compound & functional & remark & result \\
\hline
β-Al$_{1.25}$In$_{0.5}$Ga$_{0.25}$O$_3$–β-Lu$_2$O$_3$ heterointerface, (−201) orientation, at the in-plane lattice constant of β-Ga$_2$O$_3$ & an ML model of a dielectric-dependent hybrid + spin-orbit coupling & this method failed a lab check & conduction band discontinuity ΔE$_c$ (positive if higher in β-Lu$_2$O$_3$) 1.25 eV \\
Ba0.5Pb0.5Hf0.25Sn0.75O3/Sr0.5Pb0.5ZrO3 on CaHfO3(001) & an ML model of a dielectric-dependent hybrid + spin-orbit coupling & this method failed a lab check & conduction band discontinuity ΔE$_c$ (positive if higher in Sr$_{0.5}$Pb$_{0.5}$ZrO$_3$) 0.72 eV \\
β-Al0.5In0.25Ga1.25O3/β-Y2O3 on β-In0.25Ga1.75O3(001) & an ML model of a dielectric-dependent hybrid + spin-orbit coupling & this method failed a lab check & conduction band discontinuity ΔE$_c$ (positive if higher in β-Y$_2$O$_3$) 1.73 eV \\
LaYO3/La0.5Bi0.5ScO3 on Sr0.5Pb0.5SnO3(001) & an ML model of a dielectric-dependent hybrid + spin-orbit coupling & this method failed a lab check & conduction band discontinuity ΔE$_c$ (positive if higher in La$_{0.5}$Bi$_{0.5}$ScO$_3$) -2.33 eV \\